Estimates, from a fitted model

For each compound: ML-estimated volume per atom [Å³]; ML-estimated Debye temperature [K]; ML-estimated modulus of compression [gigapascals]
YRu<sub>2</sub> is 17.7, 263, 174
La<sub>3</sub>FeReS<sub>2</sub>N<sub>5</sub> is 16.2, 330, 107
CsMn<sub>0.2</sub>Te<sub>0.8</sub>As is 39, 125, 16.1
Si3Ba5O11 is 16.1, 344, 77
GaH<sub>4</sub>NF<sub>4</sub> is 8.7, 419, 32.6
H4HgNO2P6S is 16.1, 251, 21.9
Na<sub>3</sub>NiP<sub>2</sub>HO<sub>8</sub> is 11.1, 505, 66
Ba<sub>3</sub>Sr<sub>4</sub>Au<sub>3</sub>O<sub>9</sub>F<sub>5</sub> is 16.5, 283, 79
RbC2.8Na0.2O3N7 is 13.7, 264, 17.7
PrCuGe is 21, 299, 84
Pd₂SbZn is 16.2, 192, 119
PdTl is 19.8, 187, 92
K<sub>2</sub>NbGaMoO<sub>8</sub> is 16.0, 325, 43.5
Cs<sub>2</sub>LiRhC<sub>6</sub>N<sub>6</sub> is 19.5, 210, 22.7
SmMgSn is 26, 266, 56
RbMnH<sub>2</sub>Cl<sub>4</sub>O [C2/c] is 20, 182, 13.9